Approximate values: calculated results with some random noise added.

Estimated valence band offset E_v(In₀.₉₃₇₅Al₀.₀₆₂₅P) − E_v(In₀.₇₅Al₀.₂₅As₀.₇₅P₀.₂₅) for an Al₀.₀₆₂₅In₀.₉₃₇₅P/In₀.₇₅Al₀.₂₅As₀.₇₅P₀.₂₅ heterostructure on a (110) GaAs₀.₄₃₇₅Sb₀.₅₆₂₅ substrate (approximate HSE06 + SOC): about -0.36 eV.
Within approximate HSE06 + SOC, the valence band offset E_v(Al₀.₉₃₇₅Ga₀.₀₆₂₅As₀.₃₇₅P₀.₆₂₅) − E_v(GaAs) for Al0.9375Ga0.0625As0.375P0.625/GaAs on GaAs(110) comes to about -0.69 eV.
Property: valence band offset E_v(GaSb) − E_v(AlAs₀.₁₈₇₅Sb₀.₈₁₂₅); system: a GaSb/AlSb₀.₈₁₂₅As₀.₁₈₇₅ heterostructure on a (001) InAs substrate; approximate HSE06 + SOC value: 0.69 eV.
The approximate HSE06 + SOC prediction for the valence band offset E_v(Zn₀.₆₂₅Mg₀.₃₇₅Te) − E_v(In₀.₁₈₇₅Al₀.₈₁₂₅Sb) of Zn0.625Mg0.375Te/In0.1875Al0.8125Sb on InP0.5625Sb0.4375(110) is about -0.9 eV.
For reference, the approximate HSE06 + SOC valence band offset E_v(In₀.₁₂₅Ga₀.₈₇₅As₀.₃₁₂₅Sb₀.₆₈₇₅) − E_v(In₀.₂₅Al₀.₇₅As₀.₅₆₂₅Sb₀.₄₃₇₅) for an In₀.₁₂₅Ga₀.₈₇₅As₀.₃₁₂₅Sb₀.₆₈₇₅/In₀.₂₅Al₀.₇₅As₀.₅₆₂₅Sb₀.₄₃₇₅ heterostructure on a (001) InP substrate is about 0.55 eV.
The predicted valence band offset E_v(InAs₀.₉₃₇₅P₀.₀₆₂₅) − E_v(In₀.₀₆₂₅Ga₀.₉₃₇₅Sb) for an InP₀.₀₆₂₅As₀.₉₃₇₅/Ga₀.₉₃₇₅In₀.₀₆₂₅Sb heterostructure on a (001) GaSb substrate, using approximate HSE06 + SOC, is about -0.5 eV.
This section concerns an Al₀.₆₈₇₅In₀.₃₁₂₅N/Ga₀.₆₂₅In₀.₃₇₅N heterostructure on a (0001) In₀.₃₇₅Ga₀.₆₂₅N substrate (remark: this method failed a lab check: barrier for holes), whose valence band offset E_v(In₀.₃₁₂₅Al₀.₆₈₇₅N) − E_v(In₀.₃₇₅Ga₀.₆₂₅N) in approximate HSE06 + SOC is about -0.38 eV.
The approximate HSE06 + SOC valence band offset E_v(GaAs) − E_v(In₀.₁₈₇₅Ga₀.₈₁₂₅As₀.₃₁₂₅P₀.₆₈₇₅) for a GaAs/In₀.₁₈₇₅Ga₀.₈₁₂₅As₀.₃₁₂₅P₀.₆₈₇₅ heterostructure on a (110) GaAs substrate is 0.37 eV.
System: an In₀.₁₂₅Ga₀.₈₇₅As₀.₅Sb₀.₅/InAs heterostructure on a (001) InP substrate; functional: approximate HSE06 + SOC; valence band offset E_v(In₀.₁₂₅Ga₀.₈₇₅As₀.₅Sb₀.₅) − E_v(InAs): 0.2 eV.
We consider a GaP₀.₉₃₇₅As₀.₀₆₂₅/In₀.₁₈₇₅Al₀.₁₂₅Ga₀.₆₈₇₅P heterostructure on a (110) GaAs₀.₁₂₅P₀.₈₇₅ substrate, for which the approximate HSE06 + SOC valence band offset E_v(GaAs₀.₀₆₂₅P₀.₉₃₇₅) − E_v(In₀.₁₈₇₅Al₀.₁₂₅Ga₀.₆₈₇₅P) is about -0.06 eV.
The entry for a GaAs/MgS heterostructure on a (110) GaAs substrate records the approximate HSE06 + SOC valence band offset E_v(GaAs) − E_v(MgS) as about 2.86 eV.
In the approximate HSE06 + SOC description of an Al₀.₇₅In₀.₂₅As/In₀.₈₁₂₅Al₀.₁₈₇₅As₀.₇₅P₀.₂₅ heterostructure on a (001) InP substrate, the valence band offset E_v(In₀.₂₅Al₀.₇₅As) − E_v(In₀.₈₁₂₅Al₀.₁₈₇₅As₀.₇₅P₀.₂₅) is -0.2 eV.
Turning to an In₀.₂₅Al₀.₀₆₂₅Ga₀.₆₈₇₅Sb/GaSb heterostructure on a (001) GaSb substrate, the approximate HSE06 + SOC valence band offset E_v(In₀.₂₅Al₀.₀₆₂₅Ga₀.₆₈₇₅Sb) − E_v(GaSb) amounts to 0.0 eV.
